Within ML-r²SCAN and r²SCAN+rVV10, Cs2Cd2Te3 (C2/c) is found to have an electronic permittivity of 5.5.

Within ML-r²SCAN, Ba₂₀OTe₁₉ (P-1) is found to have a shear modulus of 16 GPa.

Within ML-r²SCAN with HSE06 band edges, IrO₂ on an O-terminated diamond(100) substrate (remark: this method failed a lab check) is found to have an electron barrier of 3.1 eV.

Within ML-r²SCAN, the indium–titanium anti-site defect pair in Ti₃In₂Al (P4/mmm) (charge: 0) is found to have an energy to exchange two nearby atoms of 1.4 eV.

Within an ML model of a learned potential, amorphous Al44Ta44Si12 oxide is found to have a density of 5.0 g/cm³.

TcBr2 (C2/m) was studied in ML-r²SCAN+rVV10, where its hole mass equals 3.0 m_e.

Within ML-r²SCAN, Sc4Ag3Ga2 (C2/m) is found to have an energy of formation of -0.4 eV/atom.

Rb3BiPa2O9 (P63/mmc) was studied in ML-HSE, where its estimated band gap equals 3.3 eV.

Ca₂PbGeTe₄(12-1) surface (Pm) was studied in ML-r²SCAN+rVV10, where its surface energy equals 0.4 J/m2.

Within ML-r²SCAN+rVV10, K₂PdPt₃S₆(0001) surface (R-3m) is found to have an ionization energy of 3.5 eV.

P42/mnm MoO2(001) on Fm-3m PbS(111) was studied in ML-r²SCAN+rVV10 with HSE06 band edges (remark: this method failed a lab check), where its electron barrier equals -0.1 eV.

Within ML-r²SCAN, Ta₈NbMo₇C₈ (P1) is found to have a plasma frequency of 3.5 eV.

Within ML-DD-RSH-CAM, V_N in K₂Mn₃C₅N₈ (P-6) (remark: further charges may be stable) is found to have a transition level above valence band (+1/0) of 2.5 eV.

The nickel–aluminum anti-site defect pair in AlNiP (Pnma) (charge: 0) was studied in ML-r²SCAN, where its energy to exchange two nearby atoms equals 2.0 eV.

Within ML-r²SCAN, Zn₂AuAl₂ (I4/mmm) is found to have a bulk modulus of 101 GPa.

Within ML-r²SCAN+rVV10, a film of L12 VRh₃(100) on orthorhombic Sr₃GeO(010) (remark: this method failed a lab check) is found to have a work of separation of 1.9 J/m².